Machine-learning estimates for materials that may not exist (not simulated directly)

When monolayer MoS2 on WSi2(110) is calculated with ML-r2SCAN+rVV10, the unrelaxed interfacial cleavage energy is 0.9 J m-2.
We ran ML-r2SCAN+U on monoclinic MnNiBi<sub>2</sub>O<sub>6</sub> (space group C2/c, no. 15) and found that its hole effective mass is 2.0 m0.